Estimated by a model fitted to DFT

{"formula": "R-3m Bi (01-15)/I4/mcm W5Si3 (110) stack", "xc": "surrogate r2SCAN+rVV10", "work of separation per unit area [J/m2]": 2.15}
{"formula": "Pnma Co2Si(001) on P4/mbm Hf3Si2(110)", "xc": "surrogate r2SCAN+rVV10", "work of separation per unit area [J/m2]": 5.06}
{"formula": "P6/mmm YB2(10-11) on I4/mmm Pt2Si(101)", "xc": "surrogate r2SCAN+rVV10", "work of separation per unit area [J/m2]": 2.79}
{"formula": "Pm-3m KMgH3 (100)/P4/nmm LaCuOS (001) stack", "xc": "surrogate r2SCAN+rVV10", "work of separation per unit area [J/m2]": 0.98}
{"formula": "Fm-3m NbC (100)/Pm-3m MgPd (110) stack", "xc": "surrogate r2SCAN+rVV10", "work of separation per unit area [J/m2]": 1.85}
{"formula": "Pm-3m SrMg (100)/Pm-3m LaB6 (111) stack", "xc": "surrogate r2SCAN+rVV10", "work of separation per unit area [J/m2]": 1.41}
{"formula": "Fm-3m Rb2S(110) on F-43m YNiBi(110)", "xc": "surrogate r2SCAN+rVV10", "work of separation per unit area [J/m2]": 0.86}
{"formula": "P63/mmc BaAgSb (0001)/R-3c AlF3 (0001) stack", "xc": "surrogate r2SCAN+rVV10", "work of separation per unit area [J/m2]": 0.97}